We used a machine-learned model to estimate what the named method would give for every value below; these are not calculations or measurements. Some random noise has been added.

Property: bulk-to-interface transfer energy (dopant energy at the best interface site minus that in the semiconductor); system: an extra C atom between lattice sites at the junction of NiAs2 and Ge(100) (remark: an idealized interface); ML-estimated DFT (r2SCAN) value: -1.80 eV.
In the case of the dopant-decorated vacancy AsAl2V in Ge (remark: all defects neutral), the overall binding energy from ML-estimated hybrid DFT (HSE06) is 2.2 eV.
When interstitial B at the interface that SiGe(100) forms with NbSi2 (remark: an idealized interface) is treated with ML-estimated DFT (r2SCAN), the minimum segregation energy (interface minus semiconductor interior, at the most favourable site) is -3.7 eV.
Here the total binding energy (energy released on assembling the neutral cluster from isolated neutral defects) for a monovacancy with one Zn and three C substituted in its first shell in diamond cubic silicon (Fd-3m, #227) is given by ML-estimated hybrid DFT (HSE06) as 2.9 eV.
Within ML-estimated DFT (r2SCAN), the energy of segregation (dopant at the optimal interface site minus dopant in the semiconductor) for the Cl_i defect in the interfacial region of Nb5Si3/Ge(111) (remark: an idealized interface) comes to -2.56 eV.
As for a N atom occupying an O lattice site paired with a Ta atom occupying a Sn lattice site in α-SnO (P4/nmm, no. 129), the E<sub>bind</sub> for neutral defects (energy cost of separating the pair) with ML-estimated hybrid DFT (HSE06) comes out at about 1.52 eV.
According to ML-estimated hybrid DFT (HSE06), the overall binding energy for the vacancy-dopant cluster TeZnV in germanium (Ge) (remark: all defects neutral) equals 3.79 eV.
The ML-estimated hybrid DFT (HSE06) functional places the binding energy (positive if they attract) (between neutral defects) for a Co–Be defect pair (Co(Si)–Be(Ge)) in zinc-blende SiGe (alloy with ordered site occupancy) at 0.09 eV.
Using ML-estimated hybrid DFT (HSE06), we find that the binding energy Eb (energy cost of separating the pair) for neutral defects for the platinum–tin complex (Ptᵢ–Sn(W)) in 2H-tungsten diselenide is 1.7 eV.
In ML-estimated hybrid DFT (HSE06), the binding energy (positive if they attract) (between neutral defects) associated with the Cu–Ag complex (Cu_i–Ag_i) in zircon-type HfSiO4 is 0.08 eV.
When Bi on In's site next to interstitial Pt in InGaZnO4 (P2/m, an ordered alloy) is treated with ML-estimated hybrid DFT (HSE06), the binding energy (energy released on pairing) for neutral pair from neutral constituents is 0.6 eV.
Modelling the (C_{O}–Ge_{Zr}) defect complex in HfZrO4 (hafnium zirconate) (Pc, #7, compositionally ordered alloy) with ML-estimated hybrid DFT (HSE06), one finds that the binding energy (positive if they attract) (between neutral defects) is 1.2 eV.
Result for the vacancy-dopant cluster Be4V in diamond cubic Si (Fd-3m) after capturing interstitial Co (remark: all defects neutral), ML-estimated hybrid DFT (HSE06) level, interstitial-to-cluster binding energy: 1.5 eV.
